Surrogate-model predictions

ZrB12(110) (Fm-3m)/Ta2N(10-10) (P-31m) interface
functional: surrogate r2SCAN+rVV10
work of interfacial separation: 4.42 J/m²

Im-3m Na(111) on Fm-3m PtIn2(111)
functional: surrogate r2SCAN+rVV10
work of interfacial separation: 1.17 J/m²

ZnGeP2(110) (I-42d)/RbHoO2(10-14) (R-3m) interface
functional: surrogate r2SCAN+rVV10
work of interfacial separation: 0.64 J/m²

Cu2O(110) (Pn-3m)/Ba2BiSbO6(10-14) (R-3) interface
functional: surrogate r2SCAN+rVV10
work of interfacial separation: 0.95 J/m²

Pm-3m ThRh3(111) on Pnma SrZnO2(001)
functional: surrogate r2SCAN+rVV10
remark: this method failed a lab check: work of separation
work of interfacial separation: 1.88 J/m²

YGe(001) (Cmcm)/ZrTe2(0001) (P-3m1) interface
functional: surrogate r2SCAN+rVV10
work of interfacial separation: 0.89 J/m²

Ti6Ge5(011) (Ibam)/Zr2InN(10-10) (P6_3/mmc) interface
functional: surrogate r2SCAN+rVV10
work of interfacial separation: 2.31 J/m²

SrRuO3(010) (Pnma)/Sr2Sn(001) (Pnma) interface
functional: surrogate r2SCAN+rVV10
remark: this method failed a lab check: work of separation
work of interfacial separation: 2.85 J/m²

HfSe3(001) (P2_1/m)/BiOF(001) (P4/nmm) interface
functional: surrogate r2SCAN+rVV10
work of interfacial separation: 0.31 J/m²

P4/mbm Hf3Ge2(111) on Pna21 ZnCl2(110)
functional: surrogate r2SCAN+rVV10
remark: this method failed a lab check: work of separation
work of interfacial separation: 1.6 J/m²

LaGa2(10-12) (P6/mmm)/SrTiN2(001) (P4/nmm) interface
functional: surrogate r2SCAN+rVV10
remark: this method failed a lab check: work of separation
work of interfacial separation: 1.01 J/m²

RuO2(100) (P4_2/mnm)/TaNi2(001) (I4/mmm) interface
functional: surrogate r2SCAN+rVV10
work of interfacial separation: 2.92 J/m²